Estimates only: a machine-learned model predicted what each named method would give, and no value below is a calculation or measurement. Some random noise has been added.

The ML-predicted HSE06 binding energy (cost of moving the two defects far apart, all species neutral) for a complex of Ru at a site normally held by Ge and Se occupying one Ge site at nearest-neighbour separation in SiGe, ordered as zinc blende (the real alloy is random) is 1.66 eV.
Turning to the Mg_Ga substitutional defect and Bi at a site normally held by N in adjacent positions in the wurtzite GaN lattice, the ML-predicted HSE06 complex binding energy (sum of the two neutral formation energies minus that of the neutral pair) amounts to 1.2 eV.
System: the Ag(001)-on-α-cristobalite-type SiO2(111) interface carrying S impurities at 3.8e14 cm⁻² (remark: not checked against measurements); functional: ML-predicted r2SCAN; relaxed work of adhesion: about 0.1 J/m2.
The entry for one W atom in an interstitial position at the interface of Ge(111) with an overlayer of Pd2Si (remark: an idealized interface) records the ML-predicted r2SCAN segregation energy (best interface site versus semiconductor bulk, negative values favour pile-up) as -2.9 eV.
In ML-predicted r2SCAN+rVV10, the relaxed separation work associated with the Ag(001)/MoSi2(001) (molybdenum disilicide structure) junction incorporating O impurities at 9.8e14 cm⁻² (remark: this method has passed no lab check, and failed one on pairs that react) is 0.78 J/m².
For reference, the ML-predicted r2SCAN+rVV10 work of separation for the Ru(0001)/Al2SiO5(001) (andalusite structure) stack with 7.4 S atoms per square nanometre between the layers (remark: this method failed a lab check: a work of adhesion's change between two substrates) is 0.35 J/m².
The table lists the ML-predicted HSE06 neutral binding energy (referenced to the two isolated neutral defects, positive if pairing is favoured) for an empty O lattice site and a vacant Be site in adjacent positions in the wurtzite BeO lattice as about 6.8 eV.
ML-predicted r2SCAN | an extra Na atom between lattice sites at an interface site in the La5Si3 (relaxed from COD 1531377)/Si(001) stack (remark: an idealized interface) | interfacial segregation energy (energy at the preferred interface site, taking the semiconductor interior as zero) | about -1.1 eV
For the Mg_Ge substitutional defect next to a single vanadium atom replacing Ge in SiGe (F-43m), the binding energy (separated minus paired, all defects neutral) at the ML-predicted HSE06 level of theory is about 1.6 eV.
Note on Ge substituting for Si at the RhSi/Si(110) interface (remark: an idealized interface): best-site segregation energy with ML-predicted r2SCAN is 0.0 eV.
Entry for Ga on the Si sublattice in the interfacial region of V3Ge/Si(111) (remark: an idealized interface): ML-predicted r2SCAN segregation energy (minimum dopant energy over interface sites minus its energy within the semiconductor) = about -1.5 eV.
What does ML-predicted r2SCAN give for the segregation energy (final minus initial energy as the dopant leaves the semiconductor interior for the best interface site) of substitutional In on the Si site at the interface between YSe and Si(001) (remark: an idealized interface)? -1.0 eV.
Next is Zn on a host lattice site at the interface between ScGe and Si(001) (remark: an idealized interface), where ML-predicted r2SCAN puts the segregation energy per dopant atom at -2.0 eV.
Evaluating the best-site segregation energy for substitutional C on the Si site where Zr (hcp) meets Si(111) (remark: an idealized interface) with ML-predicted r2SCAN gives -1.0 eV.
Turning to the nearest-neighbour configuration of substitutional In and substitutional Mg in germanium, the ML-predicted HSE06 defect-pair binding energy (all species neutral, positive for attraction) amounts to 0.6 eV.
ML-predicted r2SCAN bulk-to-interface segregation energy for substitutional Ge on the Si site at the interface of Hf2Au (relaxed from COD 1510176) on Si(110) (remark: an idealized interface): -0.42 eV.
The association energy (energy released on pairing, with all species neutral) that ML-predicted HSE06 assigns to As occupying one O site and S on the O sublattice side by side in bixbyite Y2O3 is about 0.6 eV.
